Machine-learning estimates, not calculations

Calculations on the Sr(111)–WO2(100) (tugarinovite type) interface with ML-predicted r²SCAN+rVV10 (remark: this method has passed no lab check, and failed one on pairs that react) yield a separation work of 1.74 J/m2.
With ML-predicted r²SCAN+rVV10, we obtain for monoclinic LaTaO4(100) on a tetragonal AlGaAs2(100) [zincblende (110)] substrate an ideal work of separation (W_sep) of 1.28 J/m2.
With ML-predicted r²SCAN+rVV10, we obtain for orthorhombic BaSiN2(010) on a rhombohedral LaAlO3(10-14) substrate an ideal work of separation (W_sep) of 0.69 J/m2.
Calculations on face-centered cubic Au(100) on a foordite SnNb2O6(100) substrate with ML-predicted r²SCAN+rVV10 (remark: this method failed a lab check: work of separation) yield an ideal work of separation (W_sep) of 0.82 J/m2.
Calculations on P63/mmc Zn(0001) on Pnma BaI2(101) with ML-predicted r²SCAN+rVV10 (remark: this method failed a lab check: work of separation) yield an ideal work of separation (W_sep) of 0.25 J/m2.
With ML-predicted r²SCAN+rVV10, we obtain for Cmcm SrSn(111) on I4/m Ga2Te5(101) (remark: this method failed a lab check: work of separation) an ideal work of separation (W_sep) of 1.15 J/m2.
With ML-predicted r²SCAN+rVV10, we obtain for cubic Laves phase NdMg2(110) on a M'-type GdTaO4(010) substrate (remark: this method failed a lab check: work of separation) an ideal work of separation (W_sep) of 1.31 J/m2.
Calculations on tetragonal MoO2(101) on a cubic ErNiSb(110) substrate with ML-predicted r²SCAN+rVV10 (remark: this method failed a lab check: work of separation) yield an ideal work of separation (W_sep) of 2.13 J/m2.
Calculations on Pnma CoB(110) on I4/mmm MoSi2(110) with ML-predicted r²SCAN+rVV10 yield an ideal work of separation (W_sep) of 4.18 J/m2.
With ML-predicted r²SCAN+rVV10, we obtain for cubic ZnSe(110) on a tetragonal HgCdTe2(100) [zincblende (110)] substrate an ideal work of separation (W_sep) of 0.23 J/m2.
Calculations on hexagonal WC(11-20) on a cubic RbBr(100) substrate with ML-predicted r²SCAN+rVV10 (remark: this method failed a lab check: work of separation) yield an ideal work of separation (W_sep) of 0.72 J/m2.
Calculations on cubic La(110) on a cubic YSe(100) substrate with ML-predicted r²SCAN+rVV10 yield an ideal work of separation (W_sep) of 1.24 J/m2.
Calculations on Pnma TlAgTe(001) on R-3 MgPdF6(0001) with ML-predicted r²SCAN+rVV10 yield an ideal work of separation (W_sep) of 1.13 J/m2.
With ML-predicted r²SCAN+rVV10, we obtain for trigonal Se(10-10) on a corundum-type Cr2O3(0001) substrate an ideal work of separation (W_sep) of 0.6 J/m2.
With ML-predicted r²SCAN+rVV10, we obtain for I41md TaAs(101) on P21/c SrBiO3(10-1) (remark: this method failed a lab check: work of separation) an ideal work of separation (W_sep) of 2.94 J/m2.
Calculations on cubic Laves phase YRh2(110) on a trigonal CaZn2P2(0001) substrate with ML-predicted r²SCAN+rVV10 (remark: this method failed a lab check: work of separation) yield an ideal work of separation (W_sep) of 2.34 J/m2.